Formula	Symmetry	Case	Theory	Result
L12 Sc₃In	-	(210) facet	an ML model of the study of adsorption in HSE06 (starting from r2SCAN's structures)	adsorption energy of H by HSE06 -1.19 eV
ZnSnSb2	I-42d	(100) surface	ML-DFT (r2SCAN)	adsorption energy of H by r2SCAN 0.14 eV
Rh3Sb3Si4	Im-3m	(100) surface	an ML model of the study of adsorption in HSE06+D4 (starting from r2SCAN's structures)	adsorption energy of CO by HSE06+D4 -1.17 eV
orthorhombic Be1 Mg2 Sb6	Pna2₁, #33	(100) facet	ML-RPBE	adsorption energy of S by RPBE -0.54 eV
monoclinic Al1 As2 Li1 Se2 Sr3	P2/m, #10	(201̄) facet	ML-RPBE	adsorption energy of CH3 by RPBE 1.37 eV
monoclinic Ca1 Cu2 Sn2	C2/m, #12	(101̄) facet	ML-RPBE	adsorption energy of CO by RPBE -0.53 eV
monoclinic Cu1 Ni5 Pt4	C2/m, #12	(201̄) facet	ML-DFT (r2SCAN)	adsorption energy of F by r2SCAN -0.43 eV
cubic Np1 Pd3 S4	Pm3̄n, #223	(211) facet	ML-RPBE	adsorption energy of O by RPBE 0.47 eV
orthorhombic Cr1 Si7 Zr4	Imm2, #44	(101) facet	an ML model of the study of adsorption in HSE06 (starting from r2SCAN's structures)	adsorption energy of N by HSE06 -1.45 eV
RbTlRe2O8	I4mm	(001) surface	an ML model of the study of adsorption in HSE06+D4 (starting from r2SCAN's structures)	adsorption energy of H2O by HSE06+D4 -0.79 eV
Al5Pt4Zn2	P2/m	(100) surface	ML-RPBE	adsorption energy of OOH by RPBE 2.95 eV
trigonal Ir2 P1 Te3	P3̄m1, #164	(0001) facet	ML-RPBE	adsorption energy of H by RPBE 0.03 eV
orthorhombic Ba3 In5	Cmcm, #63	(010) facet	ML-RPBE	adsorption energy of CH3 by RPBE 0.80 eV
tetragonal Ga3 Ni1 Pt4 Y2	P4̄m2, #115	(112) facet	ML-DFT (r2SCAN)	adsorption energy of N by r2SCAN -0.38 eV
Ho5Ga2Te2	Cmce	(100) surface	ML-RPBE	adsorption energy of CH3 by RPBE 0.37 eV
monoclinic Ag1 Ba2 Pd2	C2/c, #15	(110) facet	ML-RPBE	adsorption energy of H by RPBE -0.31 eV